# Machine-learning estimates for possibly hypothetical materials (not first-principles results)

ML-r2SCAN+rVV10 run on Pm-3m TbZn(110) on F-43m AlAs(100), fit 2 finished: interface dipole potential = -1.42 eV
ML-r2SCAN+rVV10 run on P4/mbm RbAlF4(100) on Fm-3m MgO(100) finished: interface dipole potential = -0.51 eV